Predictions of a model fitted to DFT for possibly hypothetical materials (not calculations).

Br on Se's site in La3NaTiSe7 (space group P-1) was studied in ML-DD-RSH-CAM (remark: further charges may be stable), where its transition level above valence band (+1/0) equals 1.4 eV. Within ML-HSE06 hybrid DFT, F substituting for O in Zn3La2BaC6O18 (space group C2/c) (remark: further charges may be stable) is found to have a transition level above valence band (+1/0) of 3.6 eV. Cl substituting for O in Sr2SiO4 (space group P21/c) was studied in ML-HSE06 hybrid DFT (remark: further charges may be stable), where its transition level above valence band (+1/0) equals 5.4 eV. H on P's site in Na(H3PO4)(HSO4) (space group P21) was studied in ML-r2SCAN with HSE06 band edges (remark: further charges may be stable), where its transition level above valence band (+1/0) equals 2.3 eV.